| compound | space group | case | method | defect formation enthalpy ΔHf [eV] |
|---|---|---|---|---|
| Y₂Sc₂CoNiS₈ | Pmm2 | neutral V_Co, Co-rich | ML-r2SCAN+rVV10 | 1.29 |